ML estimates for materials that may not exist (not calculations):

Compound & Symmetry & System & Method & Ionization energy [eV] \\
\hline
Ga$_{3}$TaO$_{4}$ & P$\bar{4}$3m & (100)-oriented surface & ML-r2SCAN meta-GGA & 5.01 \\
NaSrGaO$_{3}$ & Pna2$_{1}$ & (010)-oriented surface & ML-r2SCAN meta-GGA & 4.09 \\
Ba$_{2}$LaSbO$_{6}$ & Fm$\bar{3}$m & (110)-oriented surface & ML-r2SCAN meta-GGA & 5.04 \\
Tl$_{3}$La$_{3}$ZrS$_{8}$ & R$\bar{3}$m & (0001)-oriented surface & ML-r²SCAN+rVV10 & 4.84 \\
Cd$_{2}$ZnTe$_{3}$ & Cc & (021)-oriented surface & ML-r²SCAN+rVV10 & 5.50 \\
Ga$_{2}$TeSe$_{2}$ & Imm2 & (031)-oriented surface & ML-r²SCAN+D4 & 5.83 \\
Ca$_{2}$AlTaO$_{6}$ & C2/m & (11$\bar{1}$)-oriented surface & ML-r2SCAN meta-GGA & 5.36 \\
Sr$_{6}$As$_{3}$N & P2$_{1}$/c & (11$\bar{3}$)-oriented surface & ML-r2SCAN meta-GGA & 2.50 \\
Ga$_{2}$SbAsSe$_{2}$ & Pbam & (010)-oriented surface & ML-r²SCAN+rVV10 & 5.40 \\
Ba3Be2Te6 & R-3c & (11-26) surface & ML-r2SCAN meta-GGA & 4.55 \\
Cu$_{4}$Ge$_{3}$O$_{8}$ & C222$_{1}$ & (010)-oriented surface & ML-r2SCAN meta-GGA & 5.38 \\
CuScSeS & P3m1 & (0001)-oriented surface & ML-r²SCAN+rVV10 & 5.25 \\